Estimates, from a fitted model

# ML-estimated zero-frequency dielectric constant; ML-estimated enthalpy of formation from the elements [eV atom⁻¹]; ML-estimated fundamental gap [eV]; ML-estimated Debye temperature [K]; ML-estimated thermal conductivity [W/m·K]
SrZrGe2O7 12 -2.77 5.3 426 2.40
Ca2MnGe2S7 11 -1.21 2.7 290 1.33
SrNaP3O9 6.9 -2.73 7.6 435 1.40
SrHf0.17Ti0.83O3 (Pm-3m, no. 221) 240 -3.49 3.3 505 6.4
BaKB9O15 5.9 -2.78 5.6 458 3.10
EuTaVO6 27 -3.12 2.6 416 3.04
Ca0.81Sr0.19MnO3 37 -2.58 1.4 620 2.71
LiMg0.95Zn0.05PO4 (Pnma, no. 62) 7.3 -2.88 8.2 692 3.08
H3O10Re2SmSr 9 -2.13 3.5 299 1.50
Sr3MoO6 21 -2.85 2.8 401 1.93
Cs0.98Tl0.02Cl 7.0 -2.28 7.5 163 0.73
MgTiP2O8 8 -2.86 3.4 596 3.87
Ba0.46Sr0.54MnO3 37 -2.57 2.2 441 2.43
Bi0.34Y0.66VO4 21 -2.74 2.8 390 2.51
Cs15In2Pb3Br27 8 -1.71 3.5 109 0.256
K2SiZnO4 7.6 -2.51 5.3 400 2.19
KH4ClO2 5.6 -1.30 6.8 288 1.57
K2Sb3P3O13 10 -2.16 4.2 292 1.92
Ho3RhO6 14 -3.19 2.4 404 3.02
Be0.68Mn0.32O 10 -2.77 5.1 801 10.9
Al4Ga2NiO10 9 -2.87 4.8 759 6.3
PbCu2Ge2O8 10 -1.35 2.5 353 3.81
Ti0.3Sn0.7PbO3 330 -1.89 3.4 325 1.88
Sr2SmNbO6 30 -3.37 3.9 428 1.96